Within ML-r²SCAN, amorphous 49.2SrO-43.9SiO2-7Y2O3 (mol%) (remark: a learned potential made the glass) is found to have an estimated E_g including tail states of 4.23 eV.
amorphous 70Nb2O5-16Ga2O3-9In2O3-5La2O3 (mol%) was studied in ML-r²SCAN with HSE06's shift (remark: a learned potential made the glass; this method failed a lab check), where its estimated Tauc gap equals 4.24 eV.
monoclinic YTcGe3 (Cm, monoclinic) was studied in ML-r²SCAN, where its rigidity modulus equals 47.5 GPa.
A substitutional N impurity at the Se site (NSe) in tetragonal BiAl2Se4 (P4/nnc, tetragonal) was studied in ML-HSE06 (remark: further charges may be stable), where its (-/0) defect level above the top of the valence band equals 0.63 eV.
an amorphous SiO2/HfO2 gate stack with CsO_x dipole layer was studied in ML-r²SCAN (remark: a learned potential made the glass; this method failed a lab check; the HfO2 is largely crystalline), where its V_t shift equals -2.185 V.
Within an ML model of the study of a defect (r²SCAN+rVV10, against HSE06's band edges), a substitutional Sn impurity at the Bi site (SnBi) in monoclinic bismuth disulfide (C2/m, monoclinic) (remark: further charges may be stable) is found to have an E_form (mid-gap Fermi level, growth conditions favoring the defect) of 0.55 eV.
Within ML-r²SCAN, tetragonal AcCd6Mo2N9 (P41, tetragonal) is found to have a total (electronic + ionic) dielectric constant of 16.1.
Within ML-r²SCAN+rVV10, monoclinic Mg4As2Se (P2/m, monoclinic) is found to have a ΔH_f of -0.92 eV atom⁻¹.